Approximate values: calculated results with some random noise added.

For the complex formed by C incorporated on the S sublattice and Ti incorporated on the Mo sublattice in 2H-MoS$_2$ (P6$_3$/mmc, No. 194), approximate r2SCAN meta-GGA gives the binding energy (positive if they attract) (C_S(0) + Ti_Mo(-2) → C_S–Ti_Mo(-2)) as about -0.40 eV.
The predicted segregation energy (from the interior of Al0.5Ga0.5As) for Mg in place of Al or Ga at the interface of Al0.5Ga0.5As on GaAs(001) (0.78×10¹⁴ per cm²), using approximate r2SCAN meta-GGA, is 0.0 eV.
With approximate HSE06 hybrid DFT, the binding energy (positive if they attract) (Fermi level at the valence band's top) for the complex formed by O incorporated on the Se sublattice and Ta incorporated on the W sublattice in 2H-WSe$_2$ is about 0.4 eV.
Approximate HSE06 + SOC | Ge/Si0.875Ge0.125 on Si0.25Ge0.75(001) | hole barrier from the first layer into the second | 0.74 eV
Approximate r²SCAN (VASP, relaxed) segregation energy from the bulk for sample 17 of the contact of amorphous Ti$_{0.50}$Si$_{0.50}$ on silicon with Si replaced by In at plane 3, site 4 (4 Si neighbours): -1.75 eV.
